KRb2Ga2BTe2S4 (C2/m) / ML-r²SCAN+rVV10 / shear modulus: 8.4 GPa
CsK5PaCoSO5 (Pmm2) / ML-r²SCAN+rVV10 / mean electron effective mass: 1.56 electron masses
CaV3Ni5Sn2Pt (I4/mmm), (101)-oriented surface / ML-DFT-r2SCAN / surface energy: 1.57 J/m²
LaRhIn (P-3) / ML-DFT-r2SCAN / formation energy: -0.80 eV per atom
TiGeMoO6 (P-31c) / ML-r²SCAN+U / predicted band gap: 1.17 eV
Mg2Ga5 (I4/mmm) / ML-DFT-r2SCAN / plasma frequency: 5.10 eV
TlGaCl4 (Pnma) / ML-r²SCAN+rVV10 / mean electron effective mass: 1.21 electron masses
ordered Mg0.75Hg0.25Se (P-43m), Mg-site Zr (ZrMg) / ML-r²SCAN+rVV10 with HSE06 band edges (remark: further charges may be stable) / transition level above valence band (+1/0): 2.06 eV